* BeZn7O8 in P3m1: ML-DFT (r2SCAN) average LTC at room temperature excluding isotope scattering, from r2SCAN Boltzmann transport calculations 22.6 W m⁻¹ K⁻¹
* Zr₃Au₃Sb₄ in I4̄3d, 300 K: ML-DFT (r2SCAN) lattice thermal conductivity κ_pure of isotopically pure material 1.59 W m⁻¹ K⁻¹
* ZnBe₅O₆ in P31m: ML-DFT (r2SCAN) average LTC at room temperature excluding isotope scattering, from r2SCAN Boltzmann transport calculations 49 W m⁻¹ K⁻¹
* Sn₃(P₂O₇)₂ in P2₁/c, temperature: 300: ML-DFT (r2SCAN) average LTC at room temperature excluding isotope scattering, from r2SCAN Boltzmann transport calculations 1.26 W m⁻¹ K⁻¹
* InGaS₂ in P2/m, temperature: 300: ML-DFT (r2SCAN) average LTC at room temperature excluding isotope scattering, from r2SCAN Boltzmann transport calculations 7.9 W m⁻¹ K⁻¹
* orthorhombic TmAlO₃, 300 K: ML-r²SCAN+U lattice thermal conductivity κ_pure of isotopically pure material 11.0 W m⁻¹ K⁻¹
* BaAu₂SnS₄ in Pban, 300 K: ML-r²SCAN+rVV10 lattice thermal conductivity κ_pure of isotopically pure material 1.25 W m⁻¹ K⁻¹
* CsBi₃S₅ in C2/m, 300 K: ML-DFT (r2SCAN) lattice thermal conductivity κ_pure of isotopically pure material 0.73 W m⁻¹ K⁻¹
* K₄BaHf₃H₁₈ in P2/c, temperature: 300: ML-DFT (r2SCAN) average LTC at room temperature excluding isotope scattering, from r2SCAN Boltzmann transport calculations 1.91 W m⁻¹ K⁻¹
* Cs₂IrI₄F₂ in I4/mmm, 300 K: ML-r²SCAN+rVV10 lattice thermal conductivity κ_pure of isotopically pure material 0.55 W m⁻¹ K⁻¹
* YCuTe₂ in P3m1, temperature: 300: ML-r²SCAN+rVV10 average LTC at room temperature excluding isotope scattering, from r2SCAN Boltzmann transport calculations 3.9 W m⁻¹ K⁻¹
* FeBO₃ in P6₃22: ML-DFT (r2SCAN) average LTC at room temperature excluding isotope scattering, from r2SCAN Boltzmann transport calculations 14.1 W m⁻¹ K⁻¹
* KYb(NH₂)₄ in C2/c, 300 K: ML-DFT (r2SCAN) lattice thermal conductivity κ_pure of isotopically pure material 1.96 W m⁻¹ K⁻¹
* Cs₂MnSn₂ in Cmcm, temperature: 300: ML-r²SCAN+rVV10 average LTC at room temperature excluding isotope scattering, from r2SCAN Boltzmann transport calculations 0.49 W m⁻¹ K⁻¹
* BeAl₂O₄ in Fd3̄m, 300 K: ML-DFT (r2SCAN) lattice thermal conductivity κ_pure of isotopically pure material 43 W m⁻¹ K⁻¹
* Mg₂Cr₂S₅ in C2/m, temperature: 300: ML-r²SCAN+rVV10 average LTC at room temperature excluding isotope scattering, from r2SCAN Boltzmann transport calculations 6.7 W m⁻¹ K⁻¹